Surrogate-model predictions

With estimated r2SCAN+rVV10, we obtain for Ar(111) on AlF₃(0001) an ideal work of separation of 0.2 J m⁻².

With estimated r2SCAN+rVV10, we obtain for R-3m Y2C(0001) on Fm-3m NdTe(100) an ideal work of separation of 1.4 J m⁻².

Calculations on Pm-3m AuZn(100) on Pm-3n Mo3Ge(100) with estimated r2SCAN+rVV10 yield an ideal work of separation of 3.5 J m⁻².

With estimated r2SCAN+rVV10, we obtain for LaPt₂(110) on Ir₂Si(010) an ideal work of separation of 3.7 J m⁻².